Estimates for ideal, clean interfaces

| compound | method | remark | work of separation [J/m²] |
|---|---|---|---|
| R-3c LaCuO3(11-20) on I-42d CuInS2(110) | ML-predicted r2SCAN+rVV10 | this method failed a lab check: work of separation | 1.42 |
| P-6m2 TaN(10-10) on P-62m CaAgAs(10-10) | ML-predicted r2SCAN+rVV10 | this method failed a lab check: work of separation | 1.07 |
| CdGeAs2(100) covered by rhombohedral CuAlO2(01-12) | ML-predicted r2SCAN+rVV10 | - | 0.66 |
| HoHg(110) covered by HoTl(111) | ML-predicted r2SCAN+rVV10 | - | 1.95 |
| Er(10-10) covered by TaO2(110) | ML-predicted r2SCAN+rVV10 | - | 3.51 |
| Ba4As2O(001) covered by LaTe(100) | ML-predicted r2SCAN+rVV10 | this method failed a lab check: work of separation | 0.55 |
| cubic ZnS(110) covered by Au2O3(110) | ML-predicted r2SCAN+rVV10 | - | 1.8 |
| VN(100) covered by YPd3(100) | ML-predicted r2SCAN+rVV10 | - | 2.45 |